Learned estimates of DFT results for possibly hypothetical materials (not simulated directly).

compound, space group, functional, reflectance (650 nm) [%]
Y₂Ti₂C₃, "R3m, rhombohedral", ML-DFT-r2SCAN, 40.9
MnOs₃B₄, "Pmm2, orthorhombic", ML-DFT-r2SCAN, 51.5